Estimates, from a fitted model

ML-estimated band-gap energy [eV]
Ge₀.₂Te₀.₄₅Pb₀.₅₅Se₀.₈: 0.64
Ba3 Cl1 Fe1 Se4: 1.34
I4₁/amd Lu₀.₄Ho₀.₆VO₄: 3.67
Ga1 O6 Sb1 V1: 2.16
H1 In1 S4 Sn1: 2.47
La1 Mn1 O1 Te1: 1.48
Ca₂.₇₅Gd₁.₂₅Bi₃: 0.23
Cr1 Li1 Sb1 Se5 Y1: 0.72
Li2 O6 Se1 Te1: 4.35
Gd₂Si₀.₆Ge₁.₄O₇: 5.69
Ag1 Pr2 Rb1 Se4: 1.70
Al3 In4 S10: 2.75
ZnSc₂S₁.₉₃Se₂.₀₇: 1.65
Al₀.₈₅Ga₀.₁₅As: 2.24
K4 P2 Pt1 S8: 2.01
Al4 Ba5 S7 Te4: 2.88
Ag₀.₀₆Na₂.₉₄GaP₂: 1.58
NaCd₄As₂.₈₅P₀.₁₅: 0.47
Hf₀.₀₈Ru₀.₉₂S₂: 1.35
Cs₂P₂PdS₀.₇₅Se₅.₂₅: 1.68
CuGa₀.₈Al₀.₂SSe: 2.23
Cs4 Ni1 P2 Se8: 1.50
Ag2 As2 Ge1: 0.49
Cu2 Re3 Se6: 0.65